compound	functional	remark	formation energy [eV per atom]
glassy Al2O3-Lu2O3-SiO2 (molar ratio 62.4:21.1:16.5)	ML-r2SCAN+rVV10	a learned potential made the glass	-3.33
glassy Sb46Te43Si11	ML-r2SCAN+rVV10	a learned potential made the glass	0.06